K₆CoTe₄ (10-10) (#186) | ML-r2SCAN+rVV10 | surface energy 0.28 J/m²
CaGd₂O₄ (#63), C_O center, growth conditions giving the lowest defect formation energy | ML-r2SCAN with HSE06 band edges (remark: further charges may be stable) | formation energy with Fermi level in mid gap 2.91 eV
rhombohedral Ba₂PCl(0001)/hexagonal tungsten disulfide (0001) stack | ML-r2SCAN+rVV10 with HSE06 band edges | valence offset (film less substrate) 0.85 eV
Sr2PtHfO6 (P21/c) | ML-DD-RSH-CAM with spin-orbit coupling | estimated band gap 4.52 eV
cubic gallium nitride (110)/cubic lithium antimonide (111) junction, fit 2 | ML-r2SCAN+rVV10 (remark: this method failed a lab check) | work of separation 1.33 J/m²
Sr₂Zn₃O₅ (#71) | an ML model of an optimally tuned hybrid | estimated band gap 3.14 eV
RbSO3F (P21/c), (001) surface, from the bulk band edges | ML-HSE | ionization potential 8.40 eV
NbCrS₆ (#107) | ML-r2SCAN+D4 | estimated band gap 0.00 eV